Surrogate-model predictions

With estimated HSE, we obtain for S migration by the interstitial mechanism in HfSiO4 in I41/amd (zircon-type, charge 0) a migration barrier of 0.46 eV.
With ML-HSE, we obtain for S substituting for O paired with N substituting for O in c-indium oxide (remark: shallow levels aren't counted) a trap level E$_t$ − E$_v$ (+5/+3) of 0.46 eV.
With ML-predicted HSE, we obtain for a K interstitial paired with substitutional Ga in silicon a binding energy E$_b$ for (Ga$_{\mathrm{Si}}$-K$_{\mathrm{i}}$)[0] from Ga$_{\mathrm{Si}}$[−1] + K$_{\mathrm{i}}$[+1] (positive if bound) of 0.6 eV.
Calculations on Cu substituting for Ti paired with Ca substituting for Ti in rutile (titanium dioxide) with ML-HSE yield a binding energy E$_b$ for (Ca$_{\mathrm{Ti}}$-Cu$_{\mathrm{Ti}}$)[−5] from Ca$_{\mathrm{Ti}}$[−2] + Cu$_{\mathrm{Ti}}$[−3] (positive if bound) of -0.3 eV.
Calculations on S substituting for C paired with Cr substituting for C in 3C-silicon carbide with surrogate HSE (remark: shallow levels aren't counted) yield a trap level E$_t$ − E$_v$ (+3/+2) of 0.74 eV.
Calculations on Br on O's site next to F on O's site in α-quartz SiO2 in P3221 with ML-HSE yield a binding energy E$_b$ for (Br$_{\mathrm{O}}$-F$_{\mathrm{O}}$)[0] from Br$_{\mathrm{O}}$[+1] + F$_{\mathrm{O}}$[−1] (positive if bound) of 2.53 eV.
With estimated HSE, we obtain for a Mn interstitial paired with La substituting for Al in sapphire (alumina) a binding energy E$_b$ for (La$_{\mathrm{Al}}$-Mn$_{\mathrm{i}}$)[0] from La$_{\mathrm{Al}}$[0] + Mn$_{\mathrm{i}}$[0] (positive if bound) of 0.3 eV.
With ML-predicted HSE, we obtain for an O interstitial paired with a Co interstitial in 2H-molybdenum disulfide in #194 a binding energy E$_b$ for (Co$_{\mathrm{i}}$-O$_{\mathrm{i}}$)[+1] from Co$_{\mathrm{i}}$[+1] + O$_{\mathrm{i}}$[0] (positive if bound) of 0.17 eV.